A fitted model's guesses for real and hypothetical materials:

| crystal | functional | remark | valence band discontinuity ΔE_v (positive if higher in the first layer) [eV] |
|---|---|---|---|
| In0.1875Ga0.8125As/Si0.78125Ge0.21875 on Si0.75Ge0.25(001) | ML-HSE06 + spin-orbit coupling | this method failed a lab check | 0.36 |
| In₀.₆₈₇₅Al₀.₃₁₂₅As₀.₆₈₇₅P₀.₃₁₂₅/InₓGa₁₋ₓAs (x = 0.4375) heterostructure, coherently strained to (001)-oriented InP | ML-HSE06 + spin-orbit coupling | this method failed a lab check | -0.28 |
| Al₀.₃₁₂₅Ga₀.₆₈₇₅As₀.₉₃₇₅P₀.₀₆₂₅/Ge heterostructure, coherently strained to (001)-oriented Si | ML-HSE06 + spin-orbit coupling | this method failed a lab check | -0.82 |
| CdSe/CdS₁₋ₓSeₓ (x = 0.5625) heterostructure, coherently strained to (110)-oriented In₀.₃₁₂₅Ga₀.₆₈₇₅P | ML-HSE06 + spin-orbit coupling | this method failed a lab check | 0.28 |
| Si₁₋ₓGeₓ (x = 0.5625)/Si₁₋ₓGeₓ (x = 0.03125) heterostructure, coherently strained to (001)-oriented InAs | ML-HSE06 + spin-orbit coupling | this method failed a lab check | 0.23 |
| Si0.8125Ge0.1875/In0.125Ga0.875As0.5625P0.4375 on GaAs(001) | ML-HSE06 + spin-orbit coupling | this method failed a lab check | 0.16 |
| GaAs0.5Sb0.5/Al0.25Ga0.75Sb on GaAs(001) | ML-HSE06 + spin-orbit coupling | this method failed a lab check | -0.40 |
| InₓAl₁₋ₓP (x = 0.625)/In₀.₃₁₂₅Al₀.₆₈₇₅As₀.₇₅Sb₀.₂₅ heterostructure, coherently strained to (001)-oriented GaAs₀.₂₅Sb₀.₇₅ | ML-HSE06 + spin-orbit coupling | this method failed a lab check | -0.38 |
| In0.5625Ga0.4375As0.0625Sb0.9375/In0.375Al0.625As0.8125Sb0.1875 on GaAs(001) | ML-HSE06 + spin-orbit coupling | this method failed a lab check | 1.14 |
| Zn₀.₅Mg₀.₅S₀.₆₂₅Se₀.₃₇₅/In₀.₂₅Al₀.₇₅As₀.₈₇₅P₀.₁₂₅ heterostructure, coherently strained to (001)-oriented InP | ML-HSE06 + spin-orbit coupling | this method failed a lab check | -1.20 |
| ZnₓCd₁₋ₓSe (x = 0.375)/ZnₓMg₁₋ₓSe (x = 0.3125) heterostructure, coherently strained to (001)-oriented In₀.₃₁₂₅Ga₀.₆₈₇₅As | ML-HSE06 + spin-orbit coupling | this method failed a lab check | 0.64 |
| GaAs₁₋ₓSbₓ (x = 0.5)/InP heterostructure, coherently strained to (110)-oriented GaAs | ML-HSE06 + spin-orbit coupling | this method failed a lab check | 0.86 |
| In₀.₁₂₅Al₀.₈₇₅As₀.₉₃₇₅P₀.₀₆₂₅/In₀.₁₈₇₅Al₀.₂₅Ga₀.₅₆₂₅As₀.₅P₀.₅ heterostructure, coherently strained to (001)-oriented GaAs | ML-HSE06 + spin-orbit coupling | this method failed a lab check | -0.11 |
| AlAs₀.₀₆₂₅P₀.₆₈₇₅Sb₀.₂₅/In₀.₄₃₇₅Ga₀.₅₆₂₅As₀.₈₁₂₅P₀.₁₈₇₅ heterostructure, coherently strained to (001)-oriented Ge | ML-HSE06 + spin-orbit coupling | this method failed a lab check | -0.35 |
| In0.125Al0.875P/AlAs0.1875P0.8125 on GaP(110) | ML-HSE06 + spin-orbit coupling | this method failed a lab check | -0.01 |
| In0.5625Al0.4375As0.625P0.375/InAs0.25P0.75 on InP(110) | ML-HSE06 + spin-orbit coupling | this method failed a lab check | -0.07 |
| AlAs₁₋ₓPₓ (x = 0.125)/AlₓGa₁₋ₓP (x = 0.6875) heterostructure, coherently strained to (001)-oriented GaAs₀.₄₃₇₅P₀.₅₆₂₅ | ML-HSE06 + spin-orbit coupling | this method failed a lab check | 0.32 |
| GaSb/In₀.₁₈₇₅Al₀.₃₇₅Ga₀.₄₃₇₅As heterostructure, coherently strained to (110)-oriented In₀.₅Al₀.₅P | ML-HSE06 + spin-orbit coupling | this method failed a lab check | 1.31 |
| InₓGa₁₋ₓAs (x = 0.125)/AlAs₁₋ₓPₓ (x = 0.8125) heterostructure, coherently strained to (110)-oriented Al₀.₁₂₅Ga₀.₈₇₅As | ML-HSE06 + spin-orbit coupling | this method failed a lab check | 0.92 |
| AlₓGa₁₋ₓN (x = 0.375)/In₀.₀₆₂₅Al₀.₈₁₂₅Ga₀.₁₂₅N heterostructure, coherently strained to (0001)-oriented AlN | ML-HSE06 + spin-orbit coupling | this method failed a lab check | 0.27 |
| HgₓMg₁₋ₓTe (x = 0.5)/HgₓMg₁₋ₓTe (x = 0.5625) heterostructure, coherently strained to (110)-oriented CdTe | ML-HSE06 + spin-orbit coupling | this method failed a lab check | -0.07 |
| InₓGa₁₋ₓAs (x = 0.4375)/In₀.₈₁₂₅Ga₀.₁₈₇₅As₀.₆₂₅P₀.₃₇₅ heterostructure, coherently strained to (001)-oriented InP | ML-HSE06 + spin-orbit coupling | this method failed a lab check | 0.13 |
| Al₀.₃₇₅Ga₀.₆₂₅As₀.₉₃₇₅P₀.₀₆₂₅/ZnₓMg₁₋ₓS (x = 0.0625) heterostructure, coherently strained to (001)-oriented GaAs | ML-HSE06 + spin-orbit coupling | this method failed a lab check | 2.34 |
| InₓGa₁₋ₓAs (x = 0.6875)/ZnSe heterostructure, coherently strained to (001)-oriented InP | ML-HSE06 + spin-orbit coupling | this method failed a lab check | 0.76 |
| MgS₀.₅Se₀.₂₅Te₀.₂₅/In₀.₂₅Al₀.₇₅As₀.₇₅Sb₀.₂₅ heterostructure, coherently strained to (001)-oriented InAs | ML-HSE06 + spin-orbit coupling | this method failed a lab check | -1.32 |
| GaP/ZnS₀.₅Se₀.₂₅Te₀.₂₅ heterostructure, coherently strained to (001)-oriented GaP | ML-HSE06 + spin-orbit coupling | this method failed a lab check | -0.06 |
| GaAs/AlAs₁₋ₓPₓ (x = 0.5625) heterostructure, coherently strained to (001)-oriented InP | ML-HSE06 + spin-orbit coupling | this method failed a lab check | 0.68 |
| AlₓGa₁₋ₓAs (x = 0.25)/AlₓGa₁₋ₓAs (x = 0.375) heterostructure, coherently strained to (001)-oriented In₀.₁₂₅Ga₀.₈₇₅As | ML-HSE06 + spin-orbit coupling | this method failed a lab check | 0.07 |
| Si₁₋ₓGeₓ (x = 0.34375)/Si₁₋ₓGeₓ (x = 0.28125) heterostructure, coherently strained to (001)-oriented Si₀.₃₁₂₅Ge₀.₆₈₇₅ | ML-HSE06 + spin-orbit coupling | this method failed a lab check | 0.04 |
| In0.75Al0.25As0.9375Sb0.0625/Hg0.0625Cd0.9375S0.8125Se0.0625Te0.125 on InAs(001) | ML-HSE06 + spin-orbit coupling | this method failed a lab check | 0.76 |
| InₓGa₁₋ₓAs (x = 0.8125)/AlₓGa₁₋ₓAs (x = 0.5) heterostructure, coherently strained to (001)-oriented InP | ML-HSE06 + spin-orbit coupling | this method failed a lab check | 0.19 |
| Si₁₋ₓGeₓ (x = 0.375)/Si₁₋ₓSnₓ (x = 0.0625) heterostructure, coherently strained to (001)-oriented Si₀.₅Ge₀.₅ | ML-HSE06 + spin-orbit coupling | this method failed a lab check | 0.11 |